# Machine-learning estimates

interface between HfC and AlGaN₂(101̄0) | ML-r²SCAN | γ_int 1.5 J m⁻²
interface between NbO and GaN(0001) | ML-r²SCAN | γ_int -1.1 J m⁻²